Estimated by a model fitted to DFT

MnS (100) [Fm3̄m] covered by TaRuSb (110) [F4̄3m] was studied in surrogate r2SCAN+rVV10, where its W_sep equals 1.6 J m⁻².
Within surrogate r2SCAN+rVV10, Nb (110) on top of VN (001) (remark: this method has passed no lab check, and failed one on pairs that react) is found to have a W_sep of 3 J m⁻².
HoTl (111) [Pm3̄m] covered by IrO₂ (101) [P4₂/mnm] was studied in surrogate r2SCAN+rVV10, where its W_sep equals 4.5 J m⁻².
GeTe (100) [Fm3̄m] covered by Mn₃Ga (001) [I4/mmm] was studied in surrogate r2SCAN+rVV10 (remark: this method failed a lab check: work of separation), where its W_sep equals 2.2 J m⁻².